# Surrogate-model predictions for known or invented materials (not first-principles results)

We ran ML-r²SCAN on amorphous Ti42La39Fe19 oxide (remark: a learned potential made the glass) and found that its static relative permittivity εr is 23.4. When amorphous Sb54Cr13Se33 is calculated with ML-r²SCAN (remark: a learned potential made the glass), the static relative permittivity εr is 33.4. We ran ML-r²SCAN on Zr-Si-La-O glass (cation ratio Zr:Si:La = 48:45:7) (remark: a learned potential made the glass) and found that its static relative permittivity εr is 12.5. We ran ML-r²SCAN on Si-Zn-Al-O glass (cation ratio Si:Zn:Al = 60:27:13) (remark: a learned potential made the glass) and found that its static relative permittivity εr is 5.96. When In-Zn-Si-O glass (cation ratio In:Zn:Si = 70:25:5) is calculated with ML-r²SCAN (remark: a learned potential made the glass), the static relative permittivity εr is 15.0. We ran ML-r²SCAN on amorphous Zr78Al22 oxide (remark: a learned potential made the glass) and found that its static relative permittivity εr is 20.8. When Mg-Hf-Si-O glass (cation ratio Mg:Hf:Si = 46:33:21) is calculated with ML-r²SCAN (remark: a learned potential made the glass), the static relative permittivity εr is 11.8. When amorphous Zn48W28Si20Sb4 oxide is calculated with ML-r²SCAN (remark: a learned potential made the glass), the static relative permittivity εr is 9.8. When Sn-Zn-Hf-O glass (cation ratio Sn:Zn:Hf = 67:28:5) is calculated with ML-r²SCAN (remark: a learned potential made the glass), the static relative permittivity εr is 14.9. When amorphous Co56Y30Si14 oxide is calculated with ML-r²SCAN (remark: a learned potential made the glass), the static relative permittivity εr is 14.1. When amorphous Ge5Se74Te21 is calculated with ML-r²SCAN (remark: a learned potential made the glass), the static relative permittivity εr is 13.9. We ran ML-r²SCAN on amorphous Hf79Y21 oxynitride with 22% N (remark: a learned potential made the glass) and found that its static relative permittivity εr is 21.5. When IGTO glass (In:Sn:Ga = 39:36:25) is calculated with ML-r²SCAN (remark: a learned potential made the glass), the static relative permittivity εr is 14.7. When amorphous Zr74Ni26 oxide is calculated with ML-r²SCAN (remark: a learned potential made the glass), the static relative permittivity εr is 22.2. When B-Si-Ca-O glass (cation ratio B:Si:Ca = 51:28:21) is calculated with ML-r²SCAN (remark: a learned potential made the glass), the static relative permittivity εr is 5.82. We ran ML-r²SCAN on Nb-Hf-O glass (cation ratio Nb:Hf = 68:32) (remark: a learned potential made the glass) and found that its static relative permittivity εr is 20.6. When amorphous Ga37Sb28Zn22Sn13 oxide is calculated with ML-r²SCAN (remark: a learned potential made the glass), the static relative permittivity εr is 13.4. When In₄₁.₃Ca₅.₆O₂₃.₉N₂₉.₂ glass is calculated with ML-r²SCAN (remark: a learned potential made the glass), the static relative permittivity εr is 18.6. We ran ML-r²SCAN on Nb-doped ZrO₂ glass (18 cation % Nb) (remark: a learned potential made the glass) and found that its static relative permittivity εr is 24.3. We ran ML-r²SCAN on K-Hf-Sc-Ta-O glass (cation ratio K:Hf:Sc:Ta = 30:29:28:13) (remark: a learned potential made the glass) and found that its static relative permittivity εr is 14.9. We ran ML-r²SCAN on amorphous Hf79Ag21 oxynitride with 14% N (remark: a learned potential made the glass) and found that its static relative permittivity εr is 21.1. When tin-germanium-selenium glass (6 at.% Sn, 24 at.% Ge and 70 at.% Se) is calculated with ML-r²SCAN (remark: a learned potential made the glass), the static relative permittivity εr is 8.9. When Si/Sr-doped HfO₂ glass (17 cation % Si and 7 cation % Sr) is calculated with ML-r²SCAN (remark: a learned potential made the glass), the static relative permittivity εr is 15.2. When amorphous Si22In14Se64 is calculated with ML-r²SCAN (remark: a learned potential made the glass), the static relative permittivity εr is 9.0.